# Neural-network predictions for real and hypothetical materials (not first-principles results)

According to ML-r2SCAN, Ra2TmNbO6 (Fm-3m, #225) (remark: 4f levels left out) has an estimated energy band gap of 3.48 eV. According to ML-r2SCAN, V2B5 (R-3m, #166) has an estimated energy band gap of 0.00 eV. According to ML-r2SCAN, CaZnBa3 (P6/mmm, #191) has an estimated energy band gap of 0.00 eV. According to ML-r²SCAN+rVV10, Ba2PtZn (R3m, #160) has an estimated energy band gap of 0.00 eV.